# Predictions of a model fitted to DFT for known or invented materials (not simulated directly)

ML-r2SCAN meta-GGA run on LaRh2 on AlGaN2(0001) finished: specific interfacial energy = 1.1 J m⁻²
ML-r2SCAN meta-GGA run on ZrTe3 on CdZnTe2(001) finished: specific interfacial energy = 0.5 J m⁻²
ML-r2SCAN meta-GGA run on film of Ta2Ni on aluminum phosphide (110) finished: specific interfacial energy = 0.9 J m⁻²
ML-r2SCAN meta-GGA run on film of Ti3Pd5 on 6H-SiC (000-1) finished: specific interfacial energy = 1.5 J m⁻²